Ti9C2N4 (P-3c1), neutral N vacancy, N-rich
functional: ML-DFT-r2SCAN
formation energy: 4.00 eV

GaZr9Li18AsN18 (R-3m, rhombohedral), neutral N vacancy defect, under nitrogen-rich conditions
functional: ML-DFT-r2SCAN
formation energy: 3.64 eV

Ba7Ge2NbN9 (P21/m, monoclinic), neutral Ge vacancy defect, under germanium-rich conditions
functional: ML-DFT-r2SCAN
formation energy: 3.82 eV

Cd4OSe3 (P-43m, cubic), neutral Cd vacancy defect, under cadmium-rich conditions
functional: ML-DFT-r2SCAN
formation energy: 3.07 eV

K2Sr8MnCu2Te11 (Pc), neutral K vacancy, K-rich
functional: ML-DFT-r2SCAN
formation energy: 2.43 eV

PaGe3Se (Pnma, orthorhombic), neutral Ge vacancy defect, under germanium-rich conditions
functional: ML-DFT-r2SCAN
formation energy: 0.92 eV

Pd2Cd2ZnCa3O12 (P21/c, monoclinic), neutral O vacancy defect, under oxygen-rich conditions
functional: ML-DFT-r2SCAN
formation energy: -0.03 eV

RbO3Te3 (P63/m, hexagonal), neutral Rb vacancy defect, under rubidium-rich conditions
functional: ML-r2SCAN+rVV10
formation energy: 3.71 eV

AgCsSe (Pnma, orthorhombic), neutral Cs vacancy defect, under cesium-rich conditions
functional: ML-r2SCAN+rVV10
formation energy: 3.60 eV

GaCdAgTe3 (I-42d, tetragonal), neutral Te vacancy defect, under tellurium-rich conditions
functional: ML-DFT-r2SCAN
formation energy: 2.24 eV

BiZr7O12 (Im-3), neutral O vacancy, O-rich
functional: ML-DFT-r2SCAN
formation energy: 6.00 eV

Ba6Pr3SiRu3O20 (C2/m, monoclinic), neutral Ru vacancy defect, under ruthenium-rich conditions
functional: ML-DFT-r2SCAN
formation energy: 8.12 eV